Q: What does ML-RPBE give for a (112) slab of Au$_5$MgY$_4$ in P4/mmm?
A: The energy of adsorption of OH (GGA-RPBE) is -1.82 eV.

Q: What does ML-r²SCAN give for zirconyl nitrate in P2$_1$/m?
A: The estimated E$_{gap}$ is 3.64 eV.

Task: estimate the ML-r2SCAN+rVV10 result for a (010) slab of ordered Hg$_{0.5}$Cd$_{0.5}$O in Cm (from the bulk band edges).
Answer: valence band maximum below the vacuum level 5.56 eV

Task: estimate the ML-r²SCAN result for AgPt$_5$Zn$_6$ in Cmmm.
Answer: plasma frequency 6.97 eV

Task: estimate the ML-r2SCAN+rVV10 with HSE06 band edges result for Co(0001) in contact with rutile-structured TiO$_2$(101).
Answer: electron barrier height 0.54 eV

Task: estimate the ML-HSE06+SOC result for the Ga$_{0.1875}$In$_{0.8125}$As–In$_{0.3125}$Al$_{0.6875}$As$_{0.1875}$P$_{0.8125}$ heterointerface, coherently strained to (001)-oriented In$_{0.25}$Al$_{0.75}$As (remark: this method failed a lab check).
Answer: conduction band lineup (In$_{0.3125}$Al$_{0.6875}$As$_{0.1875}$P$_{0.8125}$ measured from In$_{0.8125}$Ga$_{0.1875}$As) 0.67 eV

Q: What does ML-r²SCAN give for the amorphous SiO$_2$/HfO$_2$ interface modified by an oxide layer of 75 at.% Nb and 25 at.% Ag on a cation basis (remark: a learned potential made the glass; this method failed a lab check; the HfO2 is largely crystalline)?
A: The threshold-voltage change (ΔV$_{TH}$) is -0.443 V.

Q: What does ML-r2SCAN+rVV10 give for a (001) slab of CsCuLa$_2$S$_4$ in Cmcm?
A: The surface energy σ is 0.57 J/m^2.

Task: estimate the ML-r²SCAN result for HfIr$_3$ in contact with BAs(001).
Answer: interfacial energy γ 1.14 J/m^2

Q: What does ML-r²SCAN give for the (011) surface of La3SnSb2 in Immm?
A: The surface energy σ is 0.75 J/m^2.

Task: estimate the ML-r²SCAN result for CaNpO$_{10}$ThV$_2$ in I4/mmm.
Answer: CBM effective mass 5.4 mₑ

Task: estimate the ML-r²SCAN result for Ba$_2$IrY in Pcc2.
Answer: estimated E$_{gap}$ 0.00 eV